These calculated values have been blurred a little, so none is exact

monoclinic HfO2 [P21/c], interstitial H next to interstitial N | approximate HSE06 (remark: the host may rearrange around H_i–N_i(-4); H_i–N_i(-4) may not be converged; H_i–N_i can rearrange into a lower defect; N_i(-3) can rearrange into a lower defect; the host may rearrange around N_i(-3); N_i can rearrange into a lower defect) | binding energy (positive if they attract) (H_i(-1) + N_i(-3) → H_i–N_i(-4)) -0.26 eV
diamond-cubic silicon, Fe diffusing interstitially, 1+ charge state, unpaired electrons: 3 | approximate r2SCAN (remark: The lowest form's or the saddle's largest moves, in the smaller cell and then in HSE06, add up to over 0.8 Å, so HSE06's value is less sure) | migration barrier (in all three dimensions) 0.31 eV